Estimates, from a fitted model

Columns: ML-estimated c lattice parameter [nm]; ML-estimated mean atomic volume [Å³]
GeC6O8 (space group P63mc), 0.942, 16.59
Cr1 Mn1 O6 V1 (space group #102), 0.532, 10.42
Ag1 As1 Si1 Zr1 (space group #129), 0.950, 17.80
Cd1 Sc2 Te4 (space group #82), 1.128, 31.2
Ge1 Rh3 (space group #123), 0.591, 13.81
As1 O3 Tl3 (space group #160), 0.776, 20.3
VPd (space group P4/mmm), 0.3857, 14.03
Al1 H4 K2 O6 (space group #139), 0.801, 11.39
B2 Ce3 Co13 (space group #191), 0.756, 12.81
V0.94Mo0.06O2 (space group #136), 0.3701, 9.96
Cl6 Hg1 Pd1 Rb2 (space group #139), 1.095, 28.5
Na0.25Ag0.75AlSe2 (space group #122), 1.126, 24.2
Mn0.9AsRh0.1 (space group #194), 0.788, 16.69
F6Hg3V (space group P-31m), 0.886, 16.69
Yb2NbO2 (space group I4/mmm), 0.973, 15.14
Cu9 P7 Tb2 V3 (space group #174), 0.3317, 14.12